Surrogate-model predictions

Formula, Functional, Remark, Result
GdVO4(100) (I4_1/amd) covered by TaTe4(100) (P4/mcc), ML-estimated r²SCAN+rVV10, this method failed a lab check: work of separation, interface separation energy 0.4 J/m2
Nb5Si3(101) (I4/mcm) covered by Cr2AlC(0001) (P6_3/mmc), ML-estimated r²SCAN+rVV10, -, interface separation energy 4.9 J/m2
Pbcn W2C(101) on Pm-3m ScAl3(110), ML-estimated r²SCAN+rVV10, -, interface separation energy 4.1 J/m2
AlTi4N3(0001) (P6_3/mmc) covered by Ta2Se(001) (P4/nmm), ML-estimated r²SCAN+rVV10, -, interface separation energy 2.2 J/m2
Fm-3m Co(111) on Pm-3m NiAl(110), ML-estimated r²SCAN+rVV10, -, interface separation energy 3.8 J/m2
Y5Si3(0001) (P6_3/mcm) covered by Ta2GaC(0001) (P6_3/mmc), ML-estimated r²SCAN+rVV10, -, interface separation energy 3.6 J/m2
YPt2(110) (Fd-3m) covered by LaGa2(0001) (P6/mmm), ML-estimated r²SCAN+rVV10, -, interface separation energy 2.9 J/m2
Ni3Si(110) (Pm-3m) covered by Zr3O(10-11) (R-3c), ML-estimated r²SCAN+rVV10, -, interface separation energy 4.4 J/m2
La4Ti3O12(10-14) (R-3) covered by PbTiO3(100) (Pm-3m), ML-estimated r²SCAN+rVV10, -, interface separation energy 1.6 J/m2
FePt(001) (P4/mmm) covered by Ti6O(0001) (P-31c), ML-estimated r²SCAN+rVV10, -, interface separation energy 5.7 J/m2
Cmcm NiB(111) on P6/mmm NdGa2(0001), ML-estimated r²SCAN+rVV10, -, interface separation energy 3.2 J/m2
ZnTiO3(0001) (R-3) covered by HoTl(111) (Pm-3m), ML-estimated r²SCAN+rVV10, this method failed a lab check: work of separation, interface separation energy 2.7 J/m2
BaO(100) (Fm-3m) covered by CuSe2(010) (Pnnm), ML-estimated r²SCAN+rVV10, this method failed a lab check: work of separation, interface separation energy 0.6 J/m2
F-43m GaSb(110) on P4/nmm LaOBr(001), ML-estimated r²SCAN+rVV10, -, interface separation energy 0.2 J/m2
Fm-3m Ni(100) on Fm-3m Au(100), ML-estimated r²SCAN+rVV10, -, interface separation energy 3.4 J/m2
SnSb2Te4(0001) (R-3m) covered by Zr2Se(010) (Pnnm), ML-estimated r²SCAN+rVV10, this method failed a lab check: work of separation, interface separation energy 1.8 J/m2
Sb2AsS2(20-1) (C2/m) covered by Gd2BiO2(001) (I4/mmm), ML-estimated r²SCAN+rVV10, this method failed a lab check: work of separation, interface separation energy 2.1 J/m2
TaN(10-11) (P-6m2) covered by HoHg(100) (Pm-3m), ML-estimated r²SCAN+rVV10, -, interface separation energy 3.6 J/m2
SiC2N4(100) (Pn-3m) covered by Ni(100) (Fm-3m), ML-estimated r²SCAN+rVV10, this method failed a lab check: work of separation, interface separation energy 1.7 J/m2
NiSb(0001) (P6_3/mmc) covered by PdHg(101) (P4/mmm), ML-estimated r²SCAN+rVV10, -, interface separation energy 2.5 J/m2
Co(0001) (P6_3/mmc) covered by In(110) (I4/mmm), ML-estimated r²SCAN+rVV10, -, interface separation energy 2.3 J/m2
AlN(0001)A (P6_3mc) covered by BaF2(111) (Fm-3m), ML-estimated r²SCAN+rVV10, -, interface separation energy 1 J/m2
YMg(110) (Pm-3m) covered by MnBi(10-10) (P6_3/mmc), ML-estimated r²SCAN+rVV10, -, interface separation energy 1.7 J/m2
Pd(111) (Fm-3m) covered by Hf5Ge3(10-11) (P6_3/mcm), ML-estimated r²SCAN+rVV10, -, interface separation energy 4.5 J/m2
Ni(001) on TiSi(210) (FeB structure), ML-estimated r²SCAN+rVV10, "this method has passed no lab check, and failed one on pairs that react", work of interfacial separation per unit area 4.6 J/m2
V(110) on SnO2(100) (rutile structure), ML-estimated r²SCAN+rVV10, this method failed a lab check: a work of adhesion's change between two substrates, work of interfacial separation per unit area 5.2 J/m2
Pt(001) on a wurtzite-type GaN(10−10) substrate, ML-estimated r²SCAN+rVV10, this method failed its lab check, work of interfacial separation per unit area 2.8 J/m2
CsF(110) (Fm-3m) covered by TlBiS2(10-14) (R-3m), ML-estimated r²SCAN+rVV10, -, interface separation energy 0.4 J/m2
AgCu2PS4(010) (Pmn2_1) covered by Ti3SiC2(0001) (P6_3/mmc), ML-estimated r²SCAN+rVV10, this method failed a lab check: work of separation, interface separation energy 3.2 J/m2
NbIr(101) (P4/mmm) covered by TmIn3(111) (Pm-3m), ML-estimated r²SCAN+rVV10, -, interface separation energy 3 J/m2
MnPt(001) (P4/mmm) covered by NbN(10-11) (P-6m2), ML-estimated r²SCAN+rVV10, -, interface separation energy 3.5 J/m2
B13C2(0001) (R-3m) covered by Hf3Al3C5(0001) (P6_3/mmc), ML-estimated r²SCAN+rVV10, -, interface separation energy 3.4 J/m2